Estimated by a model fitted to DFT

film of Ru5Si3(110) on CdGeAs2(110) by estimated r2SCAN+rVV10 (remark: this method failed a lab check: work of separation) => ideal work of separation 2.63 J/m²